Machine-learning estimates, not calculations

Q: What does ML-predicted r2SCAN give for the -1 state of Sb(In) diffusing via V(In) in In2O3 (bixbyite)?
A: The migration barrier is 2.85 eV.

Task: estimate the ML-estimated HSE06 result for a Be atom at an interstitial site beside the Si vacancy in Si-I.
Answer: binding energy of the -1 complex 2.07 eV

Q: What does ML-HSE06 hybrid DFT give for Ge on Si's site next to interstitial vanadium (V, which isn't a vacancy) in 4H-SiC (space group P63mc) (remark: shallow levels aren't counted)?
A: The ε(+/0) − E$_{v}$ is 2.31 eV.

Q: What does ML-HSE06 give for Mg on Hf's site next to Nb on Hf's site in polar orthorhombic HfO2 (remark: shallow levels aren't counted)?
A: The transition level above valence band (-2/-3) is 4.9 eV.

Q: What does ML-estimated HSE06 give for the C_i defect in the first coordination shell of a vacancy left by a missing Ga atom in zinc-blende GaSb (remark: shallow levels aren't counted)?
A: The energy of the +1/-1 transition below the conduction band bottom is 0.55 eV.

Q: What does estimated HSE06 give for C_i in the +4 charge state in Al2O3 (space group C2/m) (θ-phase)?
A: The energy barrier for diffusion (excluding formation) is 1.58 eV.

Task: estimate the ML-predicted HSE06 result for the 1NN complex of a single Ti atom replacing Zn with one Mo atom in place of a host Zn atom in zinc-blende ZnTe.
Answer: Fermi-level-dependent binding energy at the valence band's top -0.49 eV

Q: What does surrogate HSE06 give for Ga occupying one Sn site next to the Ca_Sn substitutional defect in rutile SnO2 (space group P42/mnm) (remark: shallow levels aren't counted)?
A: The +1/0 charge-state transition energy above the VBM is 0.44 eV.

Task: estimate the estimated HSE06 result for a complex of a Be_Mo substitution and substitutional Ta on the Mo sublattice in bulk 2H-MoS2.
Answer: binding energy when E_F lies at the conduction band's bottom -1.22 eV

Task: estimate the estimated HSE06 result for an extra, interstitial cobalt atom paired with an O_i interstitial in diamond (remark: shallow levels aren't counted).
Answer: +1/-1 level relative to the VBM 2.93 eV

Q: What does ML-HSE06 give for Na substituting for Hf paired with a missing O atom in HfZrO4 (space group Pc) (an ordered alloy) (remark: shallow levels aren't counted)?
A: The transition level for +2/+1 relative to the VBM is 0.65 eV.

Task: estimate the ML-estimated HSE06 result for the nearest-neighbour configuration of W occupying one Zr site and Cd occupying one Zr site in monoclinic ZrO2 (space group P21/c) (remark: shallow levels aren't counted).
Answer: -2/-3 level below the conduction band minimum 0.06 eV

Q: What does ML-HSE06 give for Hf at a site normally held by Si as a nearest neighbour of Fe at an interstitial site in α-quartz SiO2?
A: The reaction energy gain for Hf_Si(0) + Fe_i(0) → Hf_Si–Fe_i(0) is 0.47 eV.

Q: What does ML-estimated HSE06 give for the Si_N-Zn_Si complex in Si2N2O (space group Cmc21) (remark: shallow levels aren't counted)?
A: The +1/0 charge-state transition energy above the VBM is 2.57 eV.

Task: estimate the surrogate HSE06 result for a complex of a Cu atom at an interstitial site and an extra, interstitial Zn atom in wurtzite ZnO (space group P63mc).
Answer: complex binding energy for total charge +1 -0.19 eV

Q: What does ML-predicted HSE06 give for Na on Hf's site next to Sr on Si's site in hafnon (HfSiO4)?
A: The neutral-state association energy is 2.81 eV.

Q: What does ML-estimated HSE06 give for substitutional Sr on the Ca site paired with the Be-on-Ca substitution at nearest-neighbour distance in fluorite CaF2?
A: The binding energy (positive if they attract) (Be_Ca(-2) + Sr_Ca(0) → Be_Ca–Sr_Ca(-2)) is 0.38 eV.

Task: estimate the ML-estimated HSE06 result for mobile interstitial As [+1] in quartz-type GeO2.
Answer: migration enthalpy 1.01 eV

Task: estimate the ML-predicted HSE06 result for Ca occupying one Y site in the first coordination shell of one K atom in an interstitial position in cubic Y2O3.
Answer: pair binding energy for a Fermi level at the conduction band's bottom 0.11 eV

Task: estimate the ML-HSE06 result for Mg on Cd's site next to interstitial Fe in zinc-blende CdTe (remark: shallow levels aren't counted).
Answer: E(+2/+1) − E_VBM 0.39 eV

Task: estimate the ML-predicted HSE06 result for the Si_W-Ti_W complex in 2H-WSe2.
Answer: binding energy (positive if they attract) (Si_W(0) + Ti_W(-1) → Si_W–Ti_W(-1)) 0.19 eV

Q: What does estimated HSE06 give for F on O's site next to Na on La's site in hexagonal La2O3 (remark: shallow levels aren't counted)?
A: The thermodynamic charge transition level (-1/-3) from the valence band is 5.21 eV.

Q: What does surrogate HSE06 give for the N_As-Re_Al pair in zinc-blende AlAs (remark: shallow levels aren't counted)?
A: The 0/-1 level, VBM-referenced is 1.82 eV.

Q: What does estimated HSE06 give for the F_N substitutional defect with an extra N atom between lattice sites as its nearest neighbour in wurtzite GaN (space group P63mc)?
A: The E_B (neutral) is 2.71 eV.

Task: estimate the surrogate r2SCAN result for Te_P–V_P pair in the +2 charge state in zinc-blende InP.
Answer: kinetic barrier to long-range diffusion 2.62 eV

Q: What does surrogate HSE06 give for Zr on interstitial sites with charge +2 in litharge-type SnO?
A: The energy barrier for diffusion (excluding formation) is 1.13 eV.

Q: What does ML-estimated r2SCAN give for Mn_C + V_C complex in TaC (rock-salt)?
A: The migration enthalpy is 4.07 eV.

Q: What does estimated HSE06 give for a Sc_Ti substitution beside Cl at an O site in anatase TiO2?
A: The binding energy (positive if they attract) (Cl_O(+7) + Sc_Ti(-1) → Cl_O–Sc_Ti(+6)) is 0.8 eV.

Task: estimate the ML-predicted HSE06 result for C on O's site next to Fe on Ga's site in beta-Ga2O3 (space group C2/m).
Answer: association energy for C_O(+4) + Fe_Ga(0) → C_O–Fe_Ga(+4) -0.02 eV

Q: What does estimated HSE06 give for Sn in place of one Al atom next to a Cl interstitial in wurtzite AlN?
A: The complex binding energy, Sn_Al(+1) + Cl_i(+1) → Sn_Al–Cl_i(+2) is -0.6 eV.

Task: estimate the surrogate HSE06 result for a complex of a P_O substitution and substitutional rhenium on the copper sublattice in Cu2O (space group Pn-3m).
Answer: binding energy (positive if they attract) (Fermi level at mid-gap) 1.58 eV

Task: estimate the ML-estimated HSE06 result for interstitial Cl next to interstitial Cr in diamond-cubic Ge (space group Fd-3m).
Answer: binding energy with the Fermi level at the conduction band's bottom 0.93 eV